Machine-learning estimates, not calculations

* L12 NbIr3(100) grown on orthorhombic AlO2H(100): surrogate r²SCAN+rVV10 (remark: this method failed a lab check: work of separation) work of separation 1.05 J/m²
* orthorhombic YF3(010) grown on cubic NaF(100): surrogate r²SCAN+rVV10 work of separation 0.45 J/m²